# A fitted model's guesses for materials that may not exist (not first-principles results)

ML-r²SCAN+rVV10 run on Hf3Ge (#86), (120)-oriented surface finished: work function = 3.80 eV
ML-r²SCAN run on Sn3Ta2O6 (#193), (0001)-oriented surface finished: work function = 3.86 eV
ML-r²SCAN+rVV10 run on Ta2TiSe6 (#12), (20-1)-oriented surface finished: work function = 5.05 eV
ML-r²SCAN run on Ta2Co (I4/mcm), (101) surface finished: work function = 4.20 eV
ML-r²SCAN run on CeMnCo4 (#216), (331)-oriented surface finished: work function = 3.57 eV
ML-r²SCAN run on Sn2HgN2 (#135), (100)-oriented surface finished: work function = 4.46 eV
ML-r²SCAN run on Cu7As (#187), (20-21)-oriented surface finished: work function = 4.66 eV
ML-r²SCAN+rVV10 run on SnBe2Te2 (R-3m), (10-17) surface finished: work function = 4.56 eV